Calculated results with some random noise added

Task: estimate the approximate DFT-HSE06 result for a Li–O defect pair (LiGa–ON) in GaN.
Answer: (+/0) donor level above the valence band 0.11 eV

Q: What does approximate DFT-HSE06 give for a N–Sb defect pair (NO–SbSn) in tetragonal rutile SnO2 (remark: N_O–Sb_Sn(+6) may not be converged; the host may rearrange around N_O–Sb_Sn(+6))?
A: The (6+/+) transition level above the valence band is 0.38 eV.

Task: estimate the approximate DFT-r2SCAN result for Hf migration by the interstitial mechanism in TiO2 in P42/mnm (rutile, charge +4) (remark: In r2SCAN a form with the displaced host atom further from the guest, or the host further rearranged, lies up to 0.6 eV below the lowest compact form).
Answer: migration energy barrier along the [0 0 1] direction 1.35 eV

Q: What does approximate DFT-r2SCAN give for vacancy-assisted diffusion of substitutional Ga on Ti sites in hcp Ti?
A: The barrier to migration along the (0 0 1) plane is 0.58 eV.